Estimated by a model fitted to DFT

crystal & space group & case & method & migration barrier [eV] \\
\hline
3C-silicon carbide & - & vacancy-assisted diffusion of substitutional oxygen on silicon sites, +1 charge state & surrogate r²SCAN & 7.02 \\
ZrO2 & P42/nmc & Mg migration by the vacancy mechanism, tetragonal, on Zr's site, paired with a vacancy of Zr, charge -6 & ML-estimated r²SCAN & 2.62 \\
Sc2O3 & Ia-3 & Mo migration by the interstitial mechanism, bixbyite, charge +6 & ML-HSE06 & 2.3 \\